Machine-learning estimates, not calculations

According to surrogate r²SCAN+rVV10, P6/mmm YCu5(11-21) on R-3m AgScO2(01-12) (remark: this method failed a lab check: work of separation) has a work of separation of 2.06 J/m^2.
At the surrogate r²SCAN+rVV10 level, the orthorhombic YGe(001)/η′-Cu6Sn5(001) interface shows a work of separation of 1.99 J/m^2.